Estimates for ideal, clean interfaces

| crystal | theory | remark | ideal work of separation [J/m²] |
|---|---|---|---|
| Pm-3m YbHg(110) on Cmcm CaAg(010) | surrogate r²SCAN+rVV10 | - | 1.3 |
| Dy₂O₂Te(101)/hexagonal ZnS(101̄0) junction | surrogate r²SCAN+rVV10 | - | 0.9 |
| IrO₂(100)/Fe(100) junction | surrogate r²SCAN+rVV10 | - | 3.6 |
| TmTl(110)/bcc W(110) junction | surrogate r²SCAN+rVV10 | - | 3.2 |
| Al₃Sc(111) in contact with WO₃(001) | surrogate r²SCAN+rVV10 | this method failed a lab check: a work of adhesion's change between two substrates | 2.1 |
| P63/mmc Co(10-11) on R-3 ZnPtF6(01-12) | surrogate r²SCAN+rVV10 | this method failed a lab check: work of separation | 1 |
| ZrGe₂(010)/CuAl₂(211) junction | surrogate r²SCAN+rVV10 | - | 2.6 |
| Cmcm NbB(111) on Pnna BiNbO4(010) | surrogate r²SCAN+rVV10 | this method failed a lab check: work of separation | 1.3 |